Machine-learning estimates, not calculations

When a film of rhombohedral PdCoO2(01-12) on rhombohedral NaHF2(01-12) is calculated with ML-estimated r2SCAN+rVV10 (remark: this method failed a lab check: work of separation), the work per unit area to separate the interface into two free surfaces is 0.6 J/m2.
We ran ML-estimated r2SCAN+rVV10 on Rh(001) on ZrO2(101) (tetragonal zirconia structure) (remark: this method failed a lab check: a work of adhesion's change between two substrates) and found that its reversible work per unit area to separate the interface into two free surfaces is 1.6 J/m2.
When I41/amd Sn(100) on P-3m1 Co2AlSi2(11-20) is calculated with ML-estimated r2SCAN+rVV10, the work per unit area to separate the interface into two free surfaces is 1.7 J/m2.
We ran ML-estimated r2SCAN+rVV10 on a film of orthorhombic Zr3AlN(001) on cubic BaMoO3(111) and found that its work per unit area to separate the interface into two free surfaces is 2.5 J/m2.
When C2/m CuAl(001) on Pm-3m ThRh3(100) is calculated with ML-estimated r2SCAN+rVV10, the work per unit area to separate the interface into two free surfaces is 5.7 J/m2.
When a film of tetragonal TaP(001) on tetragonal ZrS(001) is calculated with ML-estimated r2SCAN+rVV10, the work per unit area to separate the interface into two free surfaces is 2.8 J/m2.
When a film of tetragonal Ta2B(211) on cubic GaSb(110) is calculated with ML-estimated r2SCAN+rVV10 (remark: this method failed a lab check: work of separation), the work per unit area to separate the interface into two free surfaces is 2.2 J/m2.
We ran ML-estimated r2SCAN+rVV10 on a film of fluorite-type PtIn2(111) on hexagonal NiSb(0001) and found that its work per unit area to separate the interface into two free surfaces is 2.3 J/m2.
When a film of 3C-Ag(100) on hexagonal PtSn(10-11) is calculated with ML-estimated r2SCAN+rVV10, the work per unit area to separate the interface into two free surfaces is 2.1 J/m2.
When a film of hexagonal Ti(0001) on cubic PbSe(100) is calculated with ML-estimated r2SCAN+rVV10 (remark: this method failed a lab check: work of separation), the work per unit area to separate the interface into two free surfaces is 2.7 J/m2.
We ran ML-estimated r2SCAN+rVV10 on a film of tetragonal TeO2(100) on trigonal AgScSe2(10-12) and found that its work per unit area to separate the interface into two free surfaces is 0.7 J/m2.
We ran ML-estimated r2SCAN+rVV10 on P63/mmc Lu(0001) on P4/mmm NbRu(101) and found that its work per unit area to separate the interface into two free surfaces is 3.8 J/m2.
We ran ML-estimated r2SCAN+rVV10 on a film of tetragonal Ni2B(101) on ζ-Fe2N-type V2C(010) and found that its work per unit area to separate the interface into two free surfaces is 4.8 J/m2.
When a film of B1 TbTe(100) on wolframite-type ZnWO4(010) is calculated with ML-estimated r2SCAN+rVV10 (remark: this method failed a lab check: work of separation), the work per unit area to separate the interface into two free surfaces is 1 J/m2.
We ran ML-estimated r2SCAN+rVV10 on a film of hexagonal LiPd(10-10) on CuAu-type NbIr(110) and found that its work per unit area to separate the interface into two free surfaces is 4.1 J/m2.
When a film of bcc Cs(100) on cubic ZnGa2O4(100) is calculated with ML-estimated r2SCAN+rVV10 (remark: this method failed a lab check: work of separation), the work per unit area to separate the interface into two free surfaces is 1.6 J/m2.